Estimates from a network trained on simulations for materials that may not exist (not calculations)

Formula  Space group  Theory  Formation energy per atom [eV/atom]
Ca₂Ni₃AlZn₄  P4̄m2, No. 115  ML-r²SCAN  -0.25
Ti2SnO5  I4mm  ML-r²SCAN  -2.73
Sm₅Sn₂B₈  P6̄m2, No. 187  ML-PBEsol  -0.65
TiPt₆Zn  P4/mmm, No. 123  ML-r²SCAN  -0.69